The following values are all machine-learning estimates of the named functional's results, rather than calculations or measurements. Some random noise has been added.

For a system consisting of the Pd_{i}–Sc_{i} pair in cubic BAs (F-43m), the surrogate HSE binding energy (positive if they attract) (between neutral defects) is about 1.69 eV.
Surrogate HSE puts the vacancy-dopant cluster binding energy (amount by which the neutral cluster lies below all its isolated neutral parts) for a vacancy decorated with one C and one P on adjacent substitutional sites in diamond-cubic Ge (Fd-3m) at 1.3 eV.
Surrogate r2SCAN+rVV10 | bixbyite-type In₂O₃(110) covered first with S at a coverage of 1/3 ML and then with Ta(110) (remark: this method failed a lab check: a work of adhesion's change between two substrates) | interfacial work of separation (both surfaces relaxed, impurity retained by the one that binds it more strongly) | about 1.7 J/m²
For Al on In's site next to interstitial Ag in zinc-blende InP (F-43m), the association energy (neutral defects, energy released on pairing) at the surrogate HSE level of theory is 0.2 eV.
If surrogate r2SCAN+rVV10 is used for Rh(111) in contact with O-terminated PtCoO₂(0001) across an interface containing an amount of Cl equivalent to 1/4 ML (remark: this method has passed no lab check, and failed one on pairs that react), the resulting impurity-modified work of separation is about 0.3 J/m².
The surrogate r²SCAN value of the best-site segregation energy (interface minus semiconductor interior) for Ta at an interstitial site at the boundary between Si(001) and a film of MoN (rock salt) (remark: an idealized interface) is -2.6 eV.
Here the dopant segregation energy (best interface site relative to the semiconductor interior, negative if the interface is preferred) for the YSi/SiGe(110) heterointerface hosting C on a host lattice site (remark: an idealized interface) is given by surrogate r²SCAN as -0.14 eV.
We report the surrogate HSE pair binding energy for neutral pair from neutral constituents (positive means attraction) for the Nb–Na complex (Nb_Ge–Naᵢ) in zinc-blende SiGe (atomically ordered alloy) as 0.8 eV.
The surrogate r2SCAN+rVV10 result for the work of adhesion (energy per area to part the interface into relaxed surfaces, leaving the impurity where the energy is lower) of a layer of In(101) on a substrate of Nb-terminated NbB₂(0001) with 4.0 atoms of Ti per square nanometre sandwiched between them (remark: this method has passed no lab check, and failed one on pairs that react) is 3.7 J/m².
Within surrogate HSE, the binding energy (positive if they attract) (between neutral defects) for the complex formed by substitutional tin and a fluorine interstitial defect (Sn<sub>Ge</sub>–F<sub>i</sub>) in α-Ge comes to about 0.7 eV.
With surrogate HSE, the incremental binding energy (separate cluster and interstitial minus the combined complex, all neutral) for interstitial Ni attached to a monovacancy with one Al substituted in its first shell in diamond cubic Si (Fd-3m) is 2.67 eV.
